Q: What does ML-DFT-r2SCAN give for amorphous SiO2/HfO2 with an oxide layer of 75% Te and 25% Bi (remark: a learned potential made the glass; this method failed a lab check; the HfO2 is largely crystalline)?
A: The shift in threshold voltage is -0.816 V.